Machine-learning estimates for possibly hypothetical materials (not simulated directly).

1. monoclinic AuSnF<sub>3</sub> (P2<sub>1</sub>): ML-r2SCAN+rVV10 predicted band gap 0.04 eV
2. orthorhombic Zn<sub>4</sub>O<sub>3</sub>S (Pmn2<sub>1</sub>): ML-r²SCAN predicted band gap 1.51 eV